Surrogate-model predictions

crystal & symmetry & system & functional & remark & result \\
\hline
3C-SiC & F-43m & Sb on Si's site next to Sc on Si's site & ML-DFT-HSE06 & shallow levels aren't counted & (0/+1) donor level below the conduction band 2.11 eV \\
c-In$_{2}$O$_{3}$ & - & complex formed by W on the In site and S on the O site (WIn–SO) & surrogate DFT-HSE06 & shallow levels aren't counted & (+3/+5) transition level above the valence band 0.76 eV \\
sapphire (Al$_{2}$O$_{3}$) & - & complex formed by Zn on the Al site and Ta on the Al site (ZnAl–TaAl) & ML-DFT-HSE06 & shallow levels aren't counted & (-2/-1) double acceptor level above the valence band 7.69 eV \\
titanium oxide TiO$_{2}$ & No. 136 & Pd$_\text{i}$ diffusion, rutile, charge state +3 & ML-predicted DFT-r2SCAN & - & migration barrier 1.06 eV \\
α-quartz GeO$_{2}$ & - & complex formed by a Cu interstitial and Ba on the Ge site (Cu$_\text{i}$–Ba$_\text{Ge}$) & surrogate DFT-HSE06 & shallow levels aren't counted & (0/+1) donor level above the valence band 1.75 eV \\
monoclinic HfO$_{2}$ & No. 14 & complex formed by a vanadium interstitial and Si on the Hf site & estimated DFT-HSE06 & shallow levels aren't counted & (-3/-2) triple acceptor level above the valence band 5.47 eV \\
zinc-blende GaAs & F-43m & Si on As's site next to interstitial vanadium (V, which isn't a vacancy) & ML-predicted DFT-HSE06 & - & binding energy E$_{b}$ for Si$_\text{As}^{-1}$ + vanadium$_\text{i}^{+2}$ -> (Si$_\text{As}$-vanadium$_\text{i}$)$^{+1}$ (positive if bound) 0.88 eV \\
tetragonal SrTiO3 & I4/mcm & Re on Ti's site next to a vacancy of O & estimated DFT-HSE06 & - & binding energy E$_{b}$ for Re$_\text{Ti}^{0}$ + Va$_\text{O}^{+2}$ -> (Re$_\text{Ti}$-Va$_\text{O}$)$^{+2}$ (positive if bound) 0.08 eV \\
C & Fd-3m & N on C's site next to Pd on C's site & ML-predicted DFT-HSE06 & shallow levels aren't counted & (0/+1) donor level above the valence band 1.63 eV \\
wurtzite ZnO & - & complex formed by a Na interstitial and Cu on the Zn site (Na$_\text{i}$–Cu$_\text{Zn}$) & ML-DFT-HSE06 & - & binding energy E$_{b}$ for E$_{F}$ at the VBM (positive if bound) -0.02 eV \\
beta-Ga$_{2}$O$_{3}$ & - & complex formed by a K interstitial and As on the Ga site (K$_\text{i}$–As$_\text{Ga}$) & surrogate DFT-HSE06 & - & binding energy E$_{b}$ for Fermi level at the host's own trapped hole's level (positive if bound) -0.69 eV \\
2H-WS2 & P63/mmc & Ag on W's site next to interstitial N & ML-predicted DFT-HSE06 & - & binding energy E$_{b}$ for neutral defects (positive if bound) 1.21 eV \\
baddeleyite (ZrO$_{2}$) & - & complex formed by Si on the Zr site and In on the Zr site (SiZr–InZr) & estimated DFT-HSE06 & shallow levels aren't counted & (+1/+2) double donor level below the conduction band 4.91 eV \\
MgO & Fm-3m & Fe migration by the interstitial mechanism, rock-salt, charge +1 & ML-DFT-HSE06 & - & migration barrier 0.35 eV \\
diamond cubic Si & - & complex formed by a Li interstitial and a H interstitial (Li$_\text{i}$–H$_\text{i}$) & ML-DFT-HSE06 & - & binding energy E$_{b}$ for H$_\text{i}^{+1}$ + Li$_\text{i}^{+1}$ -> (H$_\text{i}$-Li$_\text{i}$)$^{+2}$ (positive if bound) -0.31 eV \\
diamond-cubic Ge & No. 227 & complex formed by O at a substitutional site and Ga at a substitutional site (OGe–GaGe) & estimated DFT-HSE06 & shallow levels aren't counted & (0/+1) donor level below the conduction band 0.31 eV \\
2H-AlN & - & complex formed by Ga on the Al site and C on the Al site (GaAl–CAl) & ML-predicted DFT-HSE06 & - & binding energy E$_{b}$ for neutral defects (positive if bound) 0.14 eV \\
2H-WSe$_{2}$ & No. 194 & complex formed by Ti on the W site and Ba on the W site (TiW–BaW) & ML-estimated DFT-HSE06 & shallow levels aren't counted & (-2/-1) double acceptor level below the conduction band 0.55 eV \\
α-quartz SiO$_{2}$ & - & complex formed by a H interstitial and Al on the Si site (H$_\text{i}$–Al$_\text{Si}$) & surrogate DFT-HSE06 & - & binding energy E$_{b}$ for neutral defects (positive if bound) 5.93 eV \\